Estimates, from a fitted model

# ML-estimated C11 [GPa]
B2 Li5 Si1: 95
Cl4 Cu1 Sr1: 41.9
BeTe0.97Se0.03: 98
Zn0.6Mn0.4: 126
V0.25Ta0.75: 259
Ga1 Na7 Pd3 Se8: 52
Mo3Sb5.2Te1.8: 181
Be1 Ru1: 390